Surrogate-model predictions for real and hypothetical materials (not first-principles results)

1. CdHgMg2Se4 (I-42m): ML-DFT (r2SCAN) predicted band gap Eg 1.53 eV
2. AsGeIn (Pnma): ML-r²SCAN+rVV10 predicted band gap Eg 0.00 eV